Compound  Symmetry  System  Method  Remark  Result
(010) CoCuO6W2 surface  P2_1/c  from the bulk band edges  ML-DFT-HSE06  -  E_vac − E_VBM 5.65 eV
amorphous In69Ga18La13 oxide  -  -  ML-r²SCAN+rVV10  a learned potential made the glass  formation energy per atom (E_form) -2.08 eV atom⁻¹
P-6m2 GaSe(0001) on P-3m1 Tm2O2S(01-11)  -  -  ML-r²SCAN+rVV10 with HSE06 band edges  4f levels left out  valence band offset of the film with respect to the substrate 0.46 eV
CaMg3ZnO5  P31m  -  ML-r²SCAN+rVV10  -  m_e* 0.39 m₀
(111) Cu3GdO3 surface  P2/c  -  ML-DFT-r2SCAN  -  specific surface energy 0.81 J/m2
Tb/InGaP2 (110) Schottky contact  -  -  ML-DFT-r2SCAN  -  interfacial energy per unit area (γ_int) -3.56 J/m2
Pt3Sn (111) on a NiSi (111) substrate  -  -  ML-r²SCAN+rVV10  this method failed a lab check  work of interfacial separation per unit area 3.17 J/m2
aluminium fluoride  Cmcm  B_i defect  an ML model of the study of a defect (r²SCAN, against HSE06's band edges)  further charges may be stable  defect formation energy for a midgap Fermi level, minimized over the allowed atomic chemical potentials 3.25 eV